Rough figures, taken from calculations and perturbed at random.

For V(O)–V(O) in zircon (ZrSiO₄), the metastable transition level above valence band (+2/+1) at the approximate DFT (r2SCAN) level of theory is 2.4 eV.
For the transition level below conduction band (+1/0) for V(Ga)–N(O) in InGaZnO₄ (No. 10, compositionally ordered alloy) (remark: the host may rearrange around N_O–v_Ga(+1); the host may rearrange around N_O–v_Ga(0)), the approximate hybrid DFT (HSE06) value is 0.5 eV.
We report the approximate DFT (r2SCAN) top of the highest hop in which the guest moves for migration of the Si(Ga)–V(Ga) pair in Ga₂O₃ (No. 12, β-phase, q=-2) (remark: r2SCAN's barrier changed by +0.40 eV from the smaller supercell to the larger, so it may not be converged in the cell's size) as about 3.14 eV.
The approximate hybrid DFT (HSE06) prediction for the binding energy (positive if they attract) (Fermi level at the valence band's top) of Y(Al)–C(O) in α-Al₂O₃ (remark: C_O–Y_Al(+6) may not be converged; the host may rearrange around C_O–Y_Al(+6); C_O(+6) may not be converged) is -0.1 eV.
We report the approximate HSE06 + spin-orbit coupling electron barrier from the first layer into the second for the Al₀.₈₁₂₅In₀.₁₈₇₅P–Ga₀.₃₁₂₅In₀.₆₈₇₅P heterointerface, coherently strained to (110)-oriented GaAs as about -0.24 eV.
Using approximate r²SCAN+rVV10, we find that the unrelaxed work of separation for the NiAl(110)/monolayer PtTe₂ contact is about 1.4 J/m².
Next is La migration by the interstitial mechanism in ZnO (P63mc, wurtzite, charge +3) (remark: In r2SCAN a form with the displaced host atom further from the guest, or the host further rearranged, lies up to 0.5 eV below the lowest compact form), where approximate hybrid DFT (HSE06) puts the migration barrier (in all three dimensions) at 1.4 eV.
With the approximate PBE0 functional, the transition level above valence band (0/-1) for Zr(La)–Sr(La) in hexagonal La₂O₃ (remark: the host may rearrange around Sr_La–Zr_La(-1)) works out to about 5.78 eV.
In this work, the binding energy (positive if they attract) (between neutral defects) for V(La)–Ca(La) in rhombohedral perovskite LaAlO₃ (remark: the host may rearrange around Ca_La–v_La(0)) at the approximate hybrid DFT (HSE06) level is about 1.26 eV.
With the approximate DFT (r2SCAN) functional, the lowest energy found relative to the nearest pair (charge +2, 5.44 Å apart) for Cl on Te's site next to In on Cd's site in zinc-blende CdTe (F-43m) works out to -0.25 eV.
Note that the approximate hybrid DFT (HSE06) binding energy (positive if they attract) (between neutral defects) for Se(S)–Nb(Mo) in 2H-MoS₂ is 0.26 eV.
The approximate DFT (r2SCAN) data give the top of the highest hop in which the guest moves for migration of the Ga(Sc)–V(Sc) pair in Sc₂O₃ (No. 206, bixbyite, q=-3) as about 2.6 eV.
If approximate hybrid DFT (HSE06) is used for Al on La's site next to Ge on La's site in hexagonal La2O3 (P-3m1), the resulting metastable transition level below conduction band (0/-1) is about 2.40 eV.
Modelling O replacing As at the interface between Al₀.₅Ga₀.₅As and the GaAs(001) substrate (1.56×10¹⁴ cm⁻²) with approximate hybrid DFT (HSE06), one finds that the segregation energy (from the interior of GaAs) is -0.99 eV.
With exchange and correlation described by approximate hybrid DFT (HSE06), the migration barrier (along [0 0 1]) for Siᵢ migration in GeO₂ (No. 136, rutile, q=+4) is 0.66 eV.
Method: approximate DFT (r2SCAN); property: vacancy formation energy; structure: migration of the Mo(Al)–V(Al) pair in Al; value: about 0.96 eV.
The value we adopt for the approximate r²SCAN+rVV10 with HSE06 band edges hole barrier from the lower sheet into the upper of PbO on MoSeS (remark: this method failed a lab check: barrier for holes) is -0.5 eV.
